Surrogate-model predictions (not simulated directly):

crystal, space group, functional, reflectivity at the dip [%]
Mg5Zn2Ga5, #12, ML-DFT-r2SCAN, 72.0
Ca3Rh4Sc4, #217, ML-DFT-r2SCAN, 41.0
Zn3Ge2, #96, ML-DFT-r2SCAN, 63.7
TaSiSeS, #3, ML-DFT-r2SCAN, 31.3
Mg15In4Ge, P4/mmm, ML-DFT-r2SCAN, 76.0
SrAg2In, R-3m, ML-DFT-r2SCAN, 37.2
Pt3Al5Ge, C2/c, ML-DFT-r2SCAN, 23.9
LaMgAgGe, F-43m, ML-DFT-r2SCAN, 47.6